Surrogate-model predictions for real and hypothetical materials (not calculations):

According to ML-DFT-r2SCAN, Co2Sn3S3 [R-3] has a shear modulus of elasticity of 69 GPa. At the ML-r2SCAN+rVV10 level, the monoclinic Ba4Pd (10-1) surface [P2/m] shows an electron work function of 2.39 eV. According to ML-r2SCAN+rVV10 with HSE06 band edges, P213 RuSi(110) on P63mc HgS(11-20), fit 3 has a hole barrier from RuSi into HgS of 0.76 eV. According to ML-DFT-r2SCAN, the orthorhombic Ga6Te5Se (110) surface [Cmc21] (from the bulk band edges) has an E_vac − E_VBM of 5.00 eV. At the ML-DFT-r2SCAN level, monoclinic Zr4CON2 [P2/m] shows an estimated energy gap of 0.00 eV. At the ML-DFT-r2SCAN level, hexagonal YMn6Ge6 [P6/mmm] shows an intraband plasma frequency of 2.08 eV. According to an ML model of the study of adsorption in HSE06+D4 (starting from r2SCAN's structures), the (01-12) facet of rhombohedral AgAlO2 (silver aluminate) [R-3m] has an energy of adsorption of nitrogen from D4-corrected HSE06 of 3.69 eV. At the ML-DFT-r2SCAN level, AcCu7In6O14 [R-3] shows a hole effective mass of 6.3 m_0. According to ML-r2SCAN+rVV10, LiW2O4I2F3 [P-1] (temperature: 300) has an average lattice thermal conductivity κ_L at 300 K without isotope scattering (Boltzmann transport equation, r2SCAN) of 2.86 W/m-K. According to ML-r2SCAN+rVV10, a-S71Te15Ge14 (remark: a learned potential made the glass) has a mass per unit volume of 3.00 g/cm³. According to ML-r2SCAN+rVV10, a neutral Mg-site vacancy in orthorhombic MgBe2As4 [Cmcm] (Mg-rich limit) has a formation energy of 2.36 eV. According to ML-DFT-r2SCAN, orthorhombic Cu63Co [Fmm2] has a shear modulus of elasticity of 56 GPa. According to ML-RPBE, the cubic ZrAu2B (110) surface [Fm-3m] has an E_ad of H using RPBE of -0.30 eV. At the ML model of a dielectric-dependent hybrid with spin–orbit coupling level, the Ba0.5Pb0.5Hf0.25Ge0.75O3–LaGa0.5In0.5O3 heterointerface on a (001) Ba0.5Ca0.5Sn0.75Ti0.25O3 substrate (remark: this method failed a lab check) shows an electron barrier from Ba0.5Pb0.5Hf0.25Ge0.75O3 into LaGa0.5In0.5O3 of 1.61 eV. According to ML-r2SCAN+rVV10 with HSE06 band edges, a Zn (0001) coating on K-terminated KMgF3 (001) has a Schottky barrier Φ_n of 4.86 eV. According to ML-DFT-HSE06, a-Al0.49Si0.44Hf0.07O0.99N0.51 (remark: a learned potential made the glass) has an estimated band gap E_g including band-tail states of 4.22 eV. At the ML-r2SCAN+rVV10 level, amorphous TiO2/Ta2O5-doped HfO2 (9.3 mol% TiO2 and 3.6 mol% Ta2O5) (remark: a learned potential made the glass) shows an E of 145 GPa. According to ML-r2SCAN+rVV10, Cs3La3HfGe6Se17 [Pn-3m] has an estimated energy gap of 1.20 eV. At the ML-r2SCAN with HSE06's shift level, amorphous Ti46Ba26Si14Nb14 oxynitride with 12% N (remark: a learned potential made the glass; this method failed a lab check) shows an estimated Tauc-plot optical bandgap of 3.87 eV. At the ML-DFT-r2SCAN level, a neutral Zn-site vacancy in monoclinic La2ZnO4 [C2/m] (Zn-rich limit) shows a formation energy of 4.58 eV. At the ML-DFT-r2SCAN level, tetragonal BaMgSn3 [I-4m2] shows a shear modulus of elasticity of 11.6 GPa. According to ML-r2SCAN+rVV10 with HSE06 band edges, BaNbO3 (100) [Pm-3m]/PbZrO3 (001) [Pbam] (remark: this method failed a lab check) has a Schottky barrier Φ_n of 0.03 eV. According to ML-DFT-r2SCAN, monoclinic Cs3Rb9C8N8Cl4 [P21/c] has a hole effective mass of 18.5 m_0. At the ML-HSE06, on the structure from r2SCAN+U level, CoTiNb2O8 [P21] shows a high-frequency relative permittivity of 5.40. At the ML-DFT-r2SCAN level, ZrZn2AgPt8 [I4/mmm] shows a bulk modulus of 213 GPa. According to ML-r2SCAN with HSE06 band edges, a K dopant on a Ba site in rhombohedral BaCO3 (barium carbonate) [R3m] (remark: further charges may be stable) has a (-/0) level relative to the valence band maximum of 1.33 eV. According to ML-DFT-HSE06, an interstitial H atom in trigonal MgZn7O8 [P3m1] (remark: further charges may be stable) has a (0/+) level relative to the valence band maximum of 2.80 eV. According to ML-DFT-r2SCAN, monoclinic Hf2Sc5InCo3 [Cm] has an intraband plasma frequency of 1.68 eV. According to ML-r2SCAN+U, triclinic Sb2ZnMoO6 [P-1] has an average electron effective mass of 1.38 m_0. According to ML-r2SCAN with HSE06 band edges, antisite Cl on the S sublattice in monoclinic C14H17ClO3S [P21] (remark: further charges may be stable) has a (0/+) level relative to the valence band maximum of 1.38 eV. According to ML-HSEsol, Sr(IO3)2·H2O [C2/c] has an estimated energy gap of 5.24 eV. At the ML-r2SCAN+rVV10 level, a-Lu2O3-TiO2 (molar ratio 52.7:47.3) (remark: a learned potential made the glass) shows a mass per unit volume of 7.78 g/cm³.